# A fitted model's guesses for materials that may not exist (not first-principles results)

formula	symmetry	case	functional	remark	result
a-Ge$_{0.66}$Sr$_{0.34}$O$_{1.66}$	-	-	ML-r2SCAN+rVV10	a learned potential made the glass	formation energy per atom -2.22 eV/atom
Li$_6$Pd$_2$MnSc$_2$FeOs$_4$O$_{16}$	P222	-	ML-r2SCAN+U	-	rigidity modulus 71 GPa
CaIn2O4	Pnma	Ca vacancy	ML-r2SCAN with HSE06 band edges	further charges may be stable	(0/-) CTL above the VBM 0.99 eV
CuSnF$_6$·4H$_2$O	P2$_1$/c	-	ML-HSE	-	electronic contribution to the dielectric constant 2.16
HfTe	P$\bar{6}$m2	Te_Hf + Hf_Te antisite pair, charge: 0	ML-r²SCAN	-	formation energy of a pair of neighbouring anti-site defects 5.45 eV
Ra$_2$LaBO$_5$	I4/mcm	(111)-oriented surface	ML-r²SCAN	-	valence band maximum below the vacuum level 3.51 eV
1L InSe/Sb (01$\bar{1}$2) interface	-	-	ML-r2SCAN+rVV10 with HSE06 band edges	this method failed a lab check	E$_c$ − E$_F$ at the interface 0.28 eV
amorphous Hf0.7Si0.3O2 on Ga2AsP	-	-	ML-r2SCAN with hybrid band edges	a learned potential made the glass; this method failed a lab check	electron tunneling barrier 2.12 eV
La$_2$InCu$_2$Ge$_3$	Cm	(010)-oriented surface	ML-r²SCAN	-	surface formation energy 1.07 J/m²
InGaAs (50% In)/GaAsSb (68.75% Sb) interface, pseudomorphic on InP(110)	-	-	ML-HSE06 + SOC	this method failed a lab check	valence band step from GaAs$_{0.3125}$Sb$_{0.6875}$ to In$_{0.5}$Ga$_{0.5}$As -0.59 eV
amorphous LuTaO4 on 4H-SiC	-	-	ML-r2SCAN with hybrid band edges	a learned potential made the glass; this method failed a lab check	electron tunneling barrier 0.37 eV
ordered AuGa$_{0.5}$Al$_{0.5}$O$_2$	R$\bar{3}$m	(0001)-oriented surface	ML-r²SCAN	-	valence band maximum below the vacuum level 4.99 eV
Hf (0001) in contact with YF$_3$ (010) (β-YF3 structure)	-	-	ML-r2SCAN+rVV10 with HSE06 band edges	-	E$_c$ − E$_F$ at the interface 3.04 eV
Ta$_4$FeC	P4/mcc	-	ML-r²SCAN	without LO-TO splitting	maximum zone-center phonon frequency (no LO-TO splitting) 588 1/cm
W$_2$Co$_3$	Cmcm	neutral point defect $\mathrm{V_{Co}}$, Co-rich	ML-r²SCAN	-	E$_{form}$ 1.90 eV
Ba3YPd4	P21/m	-	ML-r²SCAN	-	bare plasma frequency ω$_{pl}$ 2.59 eV
PbPd$_2$O$_3$	C2/c	(110)-oriented surface, from the bulk band edges	ML-r²SCAN	-	valence band maximum below the vacuum level 4.45 eV
Na$_2$PdAs$_2$S$_6$	Pnma	-	ML-HSE	-	estimated band gap 1.87 eV
NaSmSi	P$\bar{6}$2m	-	ML-r²SCAN	without LO-TO splitting	maximum zone-center phonon frequency (no LO-TO splitting) 267 1/cm
I41/amd In2S3(001) on P-4m2 AlGaAs2(112) [zincblende (110)]	-	-	ML-r2SCAN+rVV10	this method failed a lab check	work per unit area to separate the interface into two free surfaces 1.02 J/m²
Ca$_{0.5}$Pb$_{0.5}$TiO$_3$/CaZrO$_3$ interface, pseudomorphic on SrTiO$_3$(001)	-	-	an ML model of a dielectric-dependent hybrid + SOC	this method failed a lab check	conduction band step from Ca$_{0.5}$Pb$_{0.5}$TiO$_3$ to CaZrO$_3$ 2.12 eV
Sr3Tl24Cu10As4O35	I4mm	carriers: both	ML-HSE06 with spin-orbit coupling where it matters, averaged at 300 K	-	average effective mass of holes with the HSE06 hybrid functional 1.93 mₑ
La$_2$Mg$_9$Mo$_3$P$_{12}$N$_2$	Pmn2$_1$	-	ML-HSE06 with spin-orbit coupling where it matters, averaged at 300 K, over all directions	-	average effective mass of holes with the HSE06 hybrid functional 1.24 mₑ
RbAgThSe$_3$	Cmcm	-	ML-r2SCAN+rVV10	-	conduction-band effective mass 1.18 mₑ